| formula | space group | system | method | remark | result |
|---|---|---|---|---|---|
| Au<sub>4</sub>CuGa | Cmmm | - | ML-r²SCAN | - | ΔE<sub>f</sub> -0.07 eV atom⁻¹ |
| α-B<sub>6</sub>O(0001) deposited on orthorhombic BaZnOS(110) | - | - | ML-r2SCAN+rVV10 with HSE06 band edges | - | valence band step from BaZnOS to B<sub>6</sub>O -0.74 eV |
| Zn<sub>0.48</sub>Ge<sub>0.34</sub>Sn<sub>0.18</sub>O<sub>1.52</sub> glass | - | - | ML-r2SCAN+rVV10 | a learned potential made the glass | modulus of elasticity 91 GPa |
| Ge<sub>8</sub>S<sub>15</sub>Se<sub>3</sub>SnSr | P-1 | - | ML-r2SCAN+rVV10 | - | valence-band hole effective mass 3.23 m_0 |
| β-(In<sub>0.125</sub>Ga<sub>0.875</sub>)<sub>2</sub>O<sub>3</sub>/β-AlIn<sub>0.25</sub>Ga<sub>0.75</sub>O<sub>3</sub> heterostructure, strained to β-Ga<sub>2</sub>O<sub>3</sub> (010) | - | - | an ML model of a dielectric-dependent hybrid + SOC | this method failed a lab check | valence band step from β-AlIn<sub>0.25</sub>Ga<sub>0.75</sub>O<sub>3</sub> to β-In<sub>0.25</sub>Ga<sub>1.75</sub>O<sub>3</sub> 0.04 eV |
| Mn<sub>2</sub>O<sub>8</sub>OsTa | Cmmm | - | ML-r2SCAN+U | - | estimated bandgap energy 0.00 eV |
| Se<sub>26</sub>Si<sub>20</sub>Te<sub>54</sub> glass | - | - | ML-r2SCAN with HSE06's shift | a learned potential made the glass; this method failed a lab check | estimated Tauc gap 0.94 eV |
| LiNb<sub>2</sub>Sc<sub>4</sub> | Pnnm | (010)-oriented surface | ML-r²SCAN | - | work function Φ 3.18 eV |
| Al<sub>0.58</sub>Si<sub>0.42</sub>O<sub>x</sub>N<sub>y</sub> glass (N/(N+O) = 0.13) | - | - | ML-r²SCAN | a learned potential made the glass | energy of formation -2.74 eV atom⁻¹ |
| Co3Ir on amorphous ZrO2 with 2 O/nm² between them | - | - | ML-r²SCAN | a learned potential made the glass | unrelaxed work of separation 2.41 J/m^2 |
| CrB-type TaB(111) deposited on cubic Nb<sub>3</sub>Pt(111) | - | - | ML-r2SCAN+rVV10 | this method failed a lab check | work of separation 4.91 J/m^2 |
| CeFO<sub>3</sub>Te | P2<sub>1</sub>/c | - | ML-r²SCAN | without LO-TO splitting | highest Γ-point phonon frequency 726 cm^-1 |
| lanthanum(III) tungstate (La<sub>2</sub>W<sub>3</sub>O<sub>12</sub>) | P-1 | - | ML-r²SCAN | - | ion-clamped dielectric constant (r²SCAN) 3.92 |
| Pm-3m TmMg(110) on P41212 SiO2(101) | - | - | ML-r2SCAN+rVV10 with HSE06 band edges | this method failed a lab check; 4f levels left out | n-SBH 2.01 eV |
| MnUO4 | Imma | at 300 K | ML-r2SCAN+U | - | phonon thermal conductivity of the isotopically pure crystal 6.4 W m⁻¹ K⁻¹ |
| BaCuNbS4 | I-4 | (100) surface | ML-r²SCAN | - | surface energy σ 0.25 J/m^2 |